Machine-learning estimates, not calculations

trigonal La$_{2}$O$_{2}$S(0001) on orthorhombic CsO(011) by ML-r2SCAN+rVV10 -> W$_{sep}$ 0.2 J/m2
orthorhombic AuSn$_{4}$(001) on tetragonal CoPt(001) by ML-r2SCAN+rVV10 -> W$_{sep}$ 3 J/m2
orthorhombic Cu$_{3}$Al(001) on cubic CuAu$_{3}$(111) by ML-r2SCAN+rVV10 -> W$_{sep}$ 2.8 J/m2
cubic Nb$_{3}$Au(110) on cubic TiIr$_{3}$(100) by ML-r2SCAN+rVV10 -> W$_{sep}$ 5.6 J/m2
hexagonal Ru(10$\bar{1}$1) on orthorhombic SrN$_{6}$(113) by ML-r2SCAN+rVV10 (remark: this method failed a lab check: work of separation) -> W$_{sep}$ 1.1 J/m2
cubic Ni(100) on monoclinic Cu$_{6}$Sn$_{5}$(001) by ML-r2SCAN+rVV10 -> W$_{sep}$ 3.2 J/m2
Zr(0001)/FeB-structured TiSi(001) interface by ML-r2SCAN+rVV10 (remark: this method has passed no lab check, and failed one on pairs that react) -> W$_{sep}$ 3.4 J/m2
orthorhombic Rb$_{2}$Se$_{3}$(010) on orthorhombic SrSnO$_{3}$(010) by ML-r2SCAN+rVV10 -> W$_{sep}$ 0.9 J/m2
hexagonal V$_{2}$AlC(0001) on cubic VN(100) by ML-r2SCAN+rVV10 -> W$_{sep}$ 4 J/m2
Pd(001)/TiAl-terminated antiperovskite-structured Ti$_{3}$AlN(001) interface by ML-r2SCAN+rVV10 (remark: this method has passed no lab check, and failed one on pairs that react) -> W$_{sep}$ 4.6 J/m2
orthorhombic PdSi(111) on tetragonal CdSiAs$_{2}$(110) by ML-r2SCAN+rVV10 (remark: this method failed a lab check: work of separation) -> W$_{sep}$ 1.5 J/m2
cubic Ti$_{3}$AlC(110) on rhombohedral RbLuSe$_{2}$(10$\bar{1}$4) by ML-r2SCAN+rVV10 (remark: this method failed a lab check: work of separation) -> W$_{sep}$ 1.7 J/m2
R-3c CaCO3(0001) on P42/mbc SeO2(100) by ML-r2SCAN+rVV10 -> W$_{sep}$ 0.8 J/m2
P42/nmc HfO2(001) on P4/nmm SrHCl(001) by ML-r2SCAN+rVV10 -> W$_{sep}$ 0.3 J/m2
cubic LaCd(110) on cubic K$_{2}$Te(111) by ML-r2SCAN+rVV10 (remark: this method failed a lab check: work of separation) -> W$_{sep}$ 0.4 J/m2
cubic Au(111) on hexagonal K$_{3}$As(0001) by ML-r2SCAN+rVV10 (remark: this method failed a lab check: work of separation) -> W$_{sep}$ 0.8 J/m2
Fm-3m Al(111) on R-3 ZnPdF6(01-12) by ML-r2SCAN+rVV10 (remark: this method failed a lab check: work of separation) -> W$_{sep}$ 4.4 J/m2
cubic PdAs$_{2}$(111) on cubic BaF$_{2}$(111) by ML-r2SCAN+rVV10 (remark: this method failed a lab check: work of separation) -> W$_{sep}$ 0.6 J/m2
tetragonal NbRu(111) on cubic Mg$_{2}$Si(111) by ML-r2SCAN+rVV10 (remark: this method failed a lab check: work of separation) -> W$_{sep}$ 3.4 J/m2
cubic HoTl(111) on rhombohedral Bi$_{2}$Te$_{3}$(0001) by ML-r2SCAN+rVV10 (remark: this method failed a lab check: work of separation) -> W$_{sep}$ 1.8 J/m2
hexagonal LiPd(10$\bar{1}$1) on cubic RuAl(111) by ML-r2SCAN+rVV10 -> W$_{sep}$ 3.1 J/m2
cubic RhSi(100) on cubic TiN(100) by ML-r2SCAN+rVV10 -> W$_{sep}$ 1.8 J/m2
trigonal HfTe$_{2}$(0001) on tetragonal LaOF(101) by ML-r2SCAN+rVV10 (remark: this method failed a lab check: work of separation) -> W$_{sep}$ 0.4 J/m2
P63/mmc Re(10-10) on P-6m2 TaN(10-10) by ML-r2SCAN+rVV10 -> W$_{sep}$ 3.7 J/m2
Pm-3m Ti3AlC(111) on P42/mnm TaO2(101) by ML-r2SCAN+rVV10 -> W$_{sep}$ 3.7 J/m2
cubic BaMoO$_{3}$(111) on tetragonal KAgO(101) by ML-r2SCAN+rVV10 (remark: this method failed a lab check: work of separation) -> W$_{sep}$ 1.5 J/m2
hexagonal V$_{2}$AlC(0001) on cubic K$_{2}$Te(111) by ML-r2SCAN+rVV10 (remark: this method failed a lab check: work of separation) -> W$_{sep}$ 1 J/m2
Pm-3m PrMg(111) on Fddd TiSi2(001) by ML-r2SCAN+rVV10 -> W$_{sep}$ 2.4 J/m2
cubic Nb(110) on cubic ZrN(100) by ML-r2SCAN+rVV10 -> W$_{sep}$ 3.1 J/m2
P63/mmc CuS(0001) on Pm-3m TaIr3(111) by ML-r2SCAN+rVV10 -> W$_{sep}$ 2.6 J/m2
trigonal Ta$_{2}$C(01$\bar{1}$1) on cubic LiBr(100) by ML-r2SCAN+rVV10 (remark: this method failed a lab check: work of separation) -> W$_{sep}$ 0.6 J/m2
cubic Nb$_{3}$Te(111) on tetragonal Bi$_{2}$O$_{2}$Se(101) by ML-r2SCAN+rVV10 (remark: this method failed a lab check: work of separation) -> W$_{sep}$ 2.6 J/m2